Formula & Space group & Method & Result \\
\hline
Ru2Co4As & R-3m & ML-r²SCAN & magnetisation 1.038 T \\
Y6Co2Al & Immm & ML-r²SCAN & mean field temperature 361 K \\